A (001) slab of monoclinic Mg4BaO5 (C2/m) (from the bulk band edges) was studied in ML-r2SCAN+U, where its IP equals 3.07 eV.
The (001) surface of LaSe2 (P21/c) was studied in ML-RPBE, where its DFT (RPBE) adsorption energy for H* equals 0.80 eV.
single-layer SnS2 on a ZrC(100) electrode was studied in ML-r2SCAN+rVV10, where its work of adhesion W_adh for rigid separation equals 0.92 J/m².
A (01-12) slab of rhombohedral Cr8Ti9SnB36 (R-3m) was studied in ML-r2SCAN, where its E_surf equals 2.77 J/m².
Within ML-r2SCAN with HSE06 band edges, a TaRu contact on Ge(111) (remark: this method failed a lab check) is found to have an electron Schottky barrier of 0.61 eV.
hexagonal trinickel tellurate (P-62m) was studied in ML-r2SCAN+U and PBEsol+U, where its static dielectric constant κ equals 10.9.
A pair of As_Zr and Zr_As antisite defects in tetragonal zirconium monoarsenide (I4_1md) (charge: 0) was studied in ML-r2SCAN, where its swap energy ΔE_swap for two nearby atoms equals 7.17 eV.
Within ML-r2SCAN, PdF2-type zinc(II) fluoride is found to have an average LTC at 300 K excluding isotope scattering, from r2SCAN Boltzmann transport calculations of 4.6 W/m-K.
Within ML-r2SCAN+rVV10, tetragonal Cd4As2Te3 (I4_1/amd) is found to have an estimated electronic band gap of 0.33 eV.
tetragonal LaGa2Ni2 (I4/mmm) was studied in ML-r2SCAN, where its B_0 equals 103 GPa.
glassy Ge0.53In0.41Ga0.06O1.77 was studied in ML-r2SCAN+rVV10 (remark: a learned potential made the glass), where its dens. equals 5.46 g/cm³.
Within ML-r2SCAN, tetragonal GdAl2 (I4_1/amd) is found to have an estimated electronic band gap of 0.00 eV.
Ta(110) in contact with Ta2O5(111) (B-type pentoxide type) was studied in ML-r2SCAN+rVV10 (remark: this method failed a lab check), where its W_sep equals 2.36 J/m².
Within an ML model of a dielectric-dependent hybrid + spin-orbit coupling, the interface of β-Ga2O3 with β-Al0.25In0.5Ga1.25O3 (substrate: β-Ga2O3(001)) (remark: this method failed a lab check) is found to have an electron barrier from β-Ga2O3 into β-Al0.25In0.5Ga1.25O3 of -0.20 eV.
the PbSe(110) [Fm-3m]/ZnS(110) [F-43m] heterojunction, coincidence cell 2 was studied in ML-r2SCAN+rVV10 with HSE06 band edges, where its hole barrier from PbSe into ZnS equals 1.31 eV.
Within ML-r2SCAN, CaCdGe6Te9Se2 (Pmc21) is found to have an average electron effective mass of 0.42 m0.
Within ML-r2SCAN, a (100) slab of tetragonal Ni11Ge2Te4 (P4mm) is found to have an OOH adsorption energy (r2SCAN) of 3.49 eV.
H at an interstitial site (H_i) in monoclinic molybdic anhydride (P2_1/m) was studied in ML-r2SCAN+rVV10 with HSE06 band edges (remark: further charges may be stable), where its transition level ε(0/+) measured from the VBM equals 2.45 eV.
Within ML-HSE06, Tb6HgSe4 (C2/m) (remark: 4f levels left out) is found to have an estimated electronic band gap of 0.00 eV.
YGa2O6 (P-31m) was studied in ML-r2SCAN, where its B_0 equals 160 GPa.
monoclinic K2MgSnTe4 (C2) was studied in ML-r2SCAN, where its r2SCAN electronic dielectric constant equals 5.66.
bilayer Ni3Si4O10(OH)2 was studied in ML-r2SCAN+rVV10 (remark: this method failed a lab check), where its work of separation W_sep equals 0.290 J/m².
Within ML-r2SCAN, orthorhombic Nd2SiS4Se (Pbcm) (remark: without LO-TO splitting) is found to have a top zone-centre optical mode of 547 cm-1.
Within ML-r2SCAN, monoclinic Zr6NbRh2 (C2/m) is found to have an estimated electronic band gap of 0.00 eV.